A N substitutional on O in monoclinic Ag₂ZnSiO₄ (Pc) was studied in an ML model of the study of a defect (r2SCAN, against HSE06's band edges) (remark: further charges may be stable), where its ΔHf of the defect at EF = E_VBM + Eg/2 in its most favorable growth limit equals 4.1 eV. Within ML-r2SCAN with HSE06 band edges, interstitial N in orthorhombic YSi₃N₅ (P2₁2₁2₁) (in the growth environment that most promotes this defect) (remark: further charges may be stable) is found to have an energy of defect formation with the Fermi level at the gap centre of 4.4 eV. Within ML-r2SCAN with HSE06 band edges, interstitial Be in PtGeSe (Pca21) (in the growth that favours it most) (remark: further charges may be stable) is found to have an energy of defect formation with the Fermi level at the gap centre of 1.8 eV. A Tb substitutional on Y in monoclinic YCuTeS (P2₁/c) (in the growth environment that most promotes this defect) was studied in ML-r2SCAN with HSE06 band edges (remark: further charges may be stable), where its energy of defect formation with the Fermi level at the gap centre equals 0.1 eV.